Estimates, from a fitted model

Table. ML-estimated elastic constant C44 [GPa].
Ti0.95Nb0.05C0.91 = 180
NaSrF3 = 25.7
CuC2ClO3F3 = 9.7
Mn2PbS3 = 28.1
Gd0.94Ce0.06Ni3 = 48.6
YbAl2.97Ni0.03 = 77
ordered K0.5Cs0.5Cl (Fm-3m) = 5.0
Rb0.8Na0.2Br = 4.79
ordered Rb0.5Li0.5Cl = 7.4
Zn0.05Mg0.95F2 = 58
Be2N = 131
Mg4Pt3 = 41.7
V1.14Fe0.86 = 94
Sr0.022Ca0.98Fe0.006Mn0.9424Cr0.0496C2O6 = 37.1
Fm-3m Ga0.23Ni0.77 = 113
MgCu = 51
MgSnO3 = 82
Tl3AsO3 = 10.4
HfIn3 = 53
Na0.1Li0.9YF4 = 38.5
Pm-3n Er3Mg = 27.8
GeCl2 = 10.2
Pr4CoSn = 21.7
F2 = 1.66